non-crystalline Ni–Nb–Ta–B (48 at.% Ni, 30 at.% Nb, 12 at.% Ta and 10 at.% B) by ML-r2SCAN (remark: a learned potential made the glass) -> formation energy -0.13 eV/atom
GdAlWO<sub>6</sub> (Pna2<sub>1</sub>), (100)-oriented surface, from the bulk band edges by ML-r2SCAN -> ionization energy 7.71 eV
amorphous SiO<sub>2</sub>/HfO<sub>2</sub> stack with an oxide layer whose cations are 75% magnesium and 25% vanadium by ML-r2SCAN (remark: a learned potential made the glass; this method failed a lab check; the HfO2 is largely crystalline) -> threshold shift -0.272 V
Rb8Ra3MgSi12O32 (Pm) by ML-r2SCAN -> hole mass 18.4 m_e